Output of a DFT surrogate

* Au2 Hg1 Se4 Si1 (Pmn2$_{1}$): ML-r²SCAN first-moment Debye temperature 277 K
* La2 Ni2 O5 (C2/c): ML-r2SCAN+U first-moment Debye temperature 578 K
* Na2ZrS3 (P21/m): ML-r2SCAN+rVV10 first-moment Debye temperature 365 K
* Ba1 O2 Sn1 (Pmc2$_{1}$): ML-r2SCAN+rVV10 first-moment Debye temperature 436 K
* MnCr$_{2}$O$_{4}$ (manganese chromite) (Ima2): ML-r2SCAN+U first-moment Debye temperature 754 K
* H1 Na1 O7 S2 (P$\bar{1}$): ML-r²SCAN first-moment Debye temperature 1182 K
* Rb2Er4Ge4O15 (Fd-3m): ML-r²SCAN first-moment Debye temperature 671 K
* Bi1 In1 Se3 (R3m): ML-r2SCAN+rVV10 first-moment Debye temperature 214 K
* pavonite (AgBi$_{3}$S$_{5}$): ML-r²SCAN first-moment Debye temperature 265 K
* Ag3 Fe4 In5 S14 (P1): ML-r²SCAN first-moment Debye temperature 361 K
* As4 O13 Y2 (C222$_{1}$): ML-r²SCAN first-moment Debye temperature 781 K
* Hf1 O12 Th2 Zn6 (P1): ML-r²SCAN first-moment Debye temperature 581 K